Machine-learning estimates, not calculations

ML-DFT-HSE06 gives a silicon antisite on the carbon site adjacent to a vacant silicon site (Si_C–Va_Si) in 4H-SiC (remark: shallow levels aren't counted) a (+1/0) CTL above the VBM of 0.86 eV.